Estimates, from a fitted model

# ML-estimated thermal conductivity λ [W/(m K)]; ML-estimated shear modulus [GPa]
In3SbS3: 1.05 15
Hf3Ni3As4: 3.33 74
Sc0.07Al0.93N: 15.9 110
MgHg2Se2.76S0.24: 0.59 15
Nd3Bi4Ni3: 3.66 33
CuBiSeCl2: 0.82 17
In3NbO7: 2.08 71
Sc11Bi6PO28: 2.04 53
Hg2RuO4: 2.20 23
KBiTe2: 0.78 16
Ni2C: 26.5 72
GeO (germanous oxide) (Pnma): 5.1 31
TiCdNiMoS7: 1.61 22
Ho1.97Ni0.03O3: 7.5 67
AlTe (aluminium monotelluride): 7.9 15
BiPtSeCl2 (Cmcm): 1.07 16
Er7Ni2Se2: 2.79 31
Zn0.52Mn0.48Te (F-43m): 3.73 16
Na0.95Rb0.05I (Fm-3m): 1.26 8
Rb6BiSb (P63/mmc): 0.64 5.2
Rb2LiYF6: 1.38 23
KGdSe2: 2.30 23
CeAs2H2O6: 2.15 22
AgAsH6O4: 0.94 9
Ca0.89Sr0.11I2: 1.12 8
K2RbBiBr6: 0.362 6.4
YCoSe3: 1.63 33
Co1.92Ca0.08SiO4: 3.58 63
Zn3S2 (R32): 1.90 32
IrMgBi: 8.7 34
Zn4.87Nd0.13P3O12F: 2.04 41
Zn4SiS6: 2.48 30